# Values estimated by a neural network

## non-crystalline B7Cu16Ni77
ML-r2SCAN meta-GGA results
remark: a learned potential made the glass; the modulus is about 15% above a fully relaxed glass's
modulus of elasticity: 118 GPa

## amorphous AlGaOx (Al:Ga = 86:14)
ML-r2SCAN+rVV10 results
remark: a learned potential made the glass
modulus of elasticity: 158 GPa

## Si0.65Ti0.18B0.17O1.915 glass
ML-r2SCAN+rVV10 results
remark: a learned potential made the glass
modulus of elasticity: 55 GPa

## As30P14Te56 glass
ML-r2SCAN+rVV10 results
remark: a learned potential made the glass
modulus of elasticity: 20.4 GPa